## Ca2La5CuNi13Pt3 in Cmcm, no. 63
ML-r2SCAN meta-GGA results
highest plasma frequency: 2.25 eV

## Ta3V3Sn2 in R32, no. 155
ML-r2SCAN meta-GGA results
mean interband ε2 from 800 to 2500 nm: 40.3

## NiYPd5P2 in P4/mmm
ML-r2SCAN meta-GGA results
interband ε2 (2 eV): 20.6

## TaCl5 in P2_1/c, no. 14
ML-r2SCAN+rVV10 shifted to the HSE06 gap results
refractive index at 589 nm: 2.08

## C16H15Cl3 in P-1, no. 2
ML-r2SCAN+rVV10 shifted to the HSE06 gap results
onset of direct absorption at 1 per μm: 4.52 eV

## Sc2FeAuGa4 in Amm2, no. 38
ML-r2SCAN meta-GGA results
colour CIELAB (L*): 77.5

## Mo2Zn2Al7 in C2/m, no. 12
ML-r2SCAN meta-GGA results
interband ε2 (0.75 eV): 20.1

## LaYAl4HgTe4Se6 in Pmn2_1, no. 31
ML-r2SCAN meta-GGA results
estimated least direct gap: 1.76 eV

## RbKZrTe3 in C2/m
ML-r2SCAN+rVV10 results
electron density of states mass: 2.55 m_e

## SrY4Au5 in P4/mmm
ML-r2SCAN meta-GGA results
estimated band gap with spin-orbit coupling: 0.00 eV

## Mn3GeS7 in P1, interstitial B
ML-r2SCAN+rVV10, against HSE06's band edges results
defect's deepest level, from the nearer band edge: 0.53 eV

## Mg3V2Si3O12 in P-1, no. 2
ML-r2SCAN+U results
elastic constant (C44): 79.5 GPa